These calculated values have been blurred a little, so none is exact

A pair made of an O atom occupying a C lattice site and a S atom occupying a C lattice site (O_C–S_C) in 4H-silicon carbide was studied in approximate HSE06 (remark: O_C–S_C(+4) may not be converged), where its (+4/+2) thermodynamic transition level above the valence band edge equals 0.58 eV.

Within approximate HSE06, a pair made of a Sc atom occupying a Hf lattice site and a Sr atom occupying a Hf lattice site (Sc_Hf–Sr_Hf) in polar orthorhombic hafnium oxide (Pca21, orthorhombic) (remark: the host may rearrange around Sc_Hf–Sr_Hf(+2); the host may rearrange around Sc_Hf–Sr_Hf(+1)) is found to have a (+2/+1) thermodynamic transition level above the valence band edge of 0.52 eV.